ML estimates (not first-principles results).

formula & theory & remark & formation energy E_f [eV/atom] \\
\hline
amorphous Ti52Sc38Si10 oxide & ML-r²SCAN & a learned potential made the glass & -3.11 \\
a-Te$_{0.59}$Mg$_{0.26}$Ti$_{0.15}$O$_{1.74}$ & ML-r²SCAN & a learned potential made the glass & -1.97 \\
GeS glass (atomic ratio Ge:S = 14:86) & ML-r2SCAN+D3 & a learned potential made the glass & -0.07 \\
Si24.6Sc6.1Mg5.4O63.8 glass & ML-r²SCAN & a learned potential made the glass & -3.03 \\